Predictions of a model fitted to DFT (not calculations)

Au1 Bi24 S48 Sb7 (P1), N<sub>S</sub> | ML-DD-RSH-CAM (remark: further charges may be stable) | charge-state transition level (−/0) referenced to the VBM 0.57 eV
As4 P7 (C2/c), C<sub>As</sub> | ML-r2SCAN with HSE06 band edges (remark: further charges may be stable) | charge-state transition level (−/0) referenced to the VBM 0.42 eV
Au1 F1 O1 (R-3), Cl<sub>O</sub> | ML-DD-RSH-CAM (remark: further charges may be stable) | charge-state transition level (−/0) referenced to the VBM 4.50 eV
Ag2ScInO4 (P-3m1), Mg on Sc's site | ML-r2SCAN with HSE06 band edges (remark: further charges may be stable) | charge-state transition level (−/0) referenced to the VBM 0.30 eV
B2 Ba1 O7 Sb2 (R32), Fe<sub>Sb</sub> | ML-DD-RSH-CAM (remark: further charges may be stable) | charge-state transition level (−/0) referenced to the VBM 2.72 eV
Ag2 Ga1 In1 S4 (I-42m), F<sub>S</sub> | ML-r2SCAN+rVV10 with HSE06 band edges (remark: further charges may be stable) | charge-state transition level (−/0) referenced to the VBM 1.34 eV
SrTeS2 (Pm), N on S's site | ML-r2SCAN+rVV10 with HSE06 band edges (remark: further charges may be stable) | charge-state transition level (−/0) referenced to the VBM 0.23 eV
Ca2 O3 Zn1 (P-1), Zn<sub>Ca</sub> | ML-HSE06 (remark: further charges may be stable) | charge-state transition level (−/0) referenced to the VBM 4.14 eV
Ba5 Mg1 O9 S1 (P1), v<sub>Ba</sub> | ML-r2SCAN with HSE06 band edges (remark: further charges may be stable) | charge-state transition level (−/0) referenced to the VBM 0.81 eV
Bi1 F5 Mg1 (Immm), Mg<sub>F</sub> | ML-r2SCAN with HSE06 band edges (remark: further charges may be stable) | charge-state transition level (−/0) referenced to the VBM 4.54 eV
Br1 Cu1 Hg1 Se1 (Pmma), F<sub>Se</sub> | ML-DD-RSH-CAM (remark: further charges may be stable) | charge-state transition level (−/0) referenced to the VBM 1.63 eV
F10 K1 Y3 (Fm-3m), Mg<sub>Y</sub> | ML-r2SCAN with HSE06 band edges (remark: further charges may be stable) | charge-state transition level (−/0) referenced to the VBM 2.99 eV